Approximate values: calculated results with some random noise added.

Using approximate HSE06, we find that the binding energy (positive if they attract) (Fermi level at mid-gap) for the Mg–Mg complex (MgZn–MgZn) in wurtzite zinc(II) oxide is about 0.25 eV.
For the binding energy (positive if they attract) (between neutral defects) of the vacancy–Se complex (VP–SeP) in zinc-blende indium(III) phosphide (F-43m, No. 216) (remark: the host may rearrange around Se_P–v_P(0)), approximate HSE06 yields 1.08 eV.
The approximate r²SCAN prediction for the unrelaxed work of separation of crystalline ZrN deposited on a-Al2O3, with 4.5 O/nm² at the interface (remark: a learned potential made the glass) is about 4.03 J/m².
The approximate r²SCAN+rVV10 with HSE06 band edges data give the conduction offset (film less substrate) for a cubic Ge(100)/cubic KMgF3(100) stack as -4.3 eV.
With exchange and correlation described by approximate r²SCAN+rVV10 with HSE06 band edges, the conduction offset (film less substrate) for Pnma YF3(010) on R-3m RbLaS2(10-14) is about 1.39 eV.
Density functional theory with approximate r²SCAN+rVV10 with HSE06 band edges puts the hole barrier for Fm-3m Rh2P(110) on F-43m AgI(110) (remark: this method failed a lab check: a barrier's change between two metals on one substrate) at 1.30 eV.
The predicted unrelaxed work of separation for crystalline Ni3Nb deposited on a-Al2O3, with 4.5 O/nm² at the interface (remark: a learned potential made the glass), using approximate r²SCAN, is about 3.30 J/m².
The value we adopt for the approximate r²SCAN+rVV10 with HSE06 band edges electron barrier from the lower sheet into the upper of a vertical AlOCl/InOBr heterostructure of monolayers is about 3.21 eV.
Density functional theory with approximate HSE06 puts the transition level below conduction band (0/-1) for a vacancy of Mg next to interstitial H in MgO (Fm-3m) at 5.88 eV.
What does approximate HSE06 give for the binding energy (positive if they attract) (between neutral defects) of the Te–Al complex (TeSi–AlSi) in elemental silicon-I? about 1.9 eV.
In the case of trigonal GeO2(10-10) on a hexagonal BaNiO3(10-10) substrate, the work of separation from approximate r²SCAN+rVV10 is 2.51 J/m².
With approximate r²SCAN, the top of the highest hop in which the guest moves for Va_{Ta}-mediated Al_{Ta} diffusion in bcc tantalum metal (Im-3m, No. 229) is about 0.93 eV.
We consider the La–La complex (LaHf–LaHf) in ferroelectric orthorhombic hafnium dioxide (remark: the host may rearrange around La_Hf–La_Hf(+2); the host may rearrange around La_Hf–La_Hf(+1)), for which the approximate PBE0 transition level above valence band (+2/+1) is about 0.4 eV.
In this work, the lowest energy found relative to the nearest pair (charge -1, 4.56 Å apart) for the Y–Ge complex (YZr–GeZr) in monoclinic zirconium oxide at the approximate r²SCAN level is about 0.2 eV.
Going by approximate r²SCAN+rVV10 with HSE06 band edges, the electron barrier from the lower sheet into the upper for a vertical HfSe3/GaSe heterostructure of monolayers should be -1.3 eV.
The table lists the approximate HSE06+SOC electron barrier from the first layer into the second for the Al0.625In0.375As/GaSb0.5As0.5 heterojunction grown on InP(001) as -0.36 eV.
